A fitted model's guesses for materials that may not exist (not simulated directly).

V4Ge6Mo4O25 [P1, no. 1] was studied in ML-r2SCAN+U shifted to the HSE06 gap, where its long-wavelength refractive index equals 2.16. NaCuTa2O6 [P42/nmc, no. 137] was studied in ML-r2SCAN shifted to the HSE06 gap, where its long-wavelength refractive index equals 2.25. Within ML-r2SCAN+rVV10 shifted to the HSE06 gap, RbCrP2Se3S4 [C2, no. 5] is found to have a long-wavelength refractive index of 2.40. Within ML-r2SCAN+rVV10 shifted to the HSE06 gap, RbUO3Cl [P21/m, no. 11] is found to have a long-wavelength refractive index of 1.82. Sr6Bi2AsN [P21/c] was studied in ML-r2SCAN+rVV10 shifted to the HSE06 gap, where its long-wavelength refractive index equals 2.98. Within ML-r2SCAN+U shifted to the HSE06 gap, Li2MnOF4 [P1, no. 1] is found to have a long-wavelength refractive index of 1.69. Within ML-r2SCAN shifted to the HSE06 gap, Li4Al3Si3O12Cl [P-43n] is found to have a long-wavelength refractive index of 1.529. CsK2CdF5 [I4/mcm] was studied in ML-r2SCAN+rVV10 shifted to the HSE06 gap, where its long-wavelength refractive index equals 1.489. Ga2Si8Se9 [P21/m, no. 11] was studied in ML-r2SCAN+rVV10 shifted to the HSE06 gap, where its long-wavelength refractive index equals 2.87. C22H32NiO4P2S4 [P-1, no. 2] was studied in ML-r2SCAN+rVV10 shifted to the HSE06 gap, where its long-wavelength refractive index equals 1.75. C17H16P2 [P-1] was studied in ML-r2SCAN+rVV10 shifted to the HSE06 gap, where its long-wavelength refractive index equals 1.87. Be2GeS4 [P-42m, no. 111] was studied in ML-r2SCAN shifted to the HSE06 gap, where its long-wavelength refractive index equals 2.38.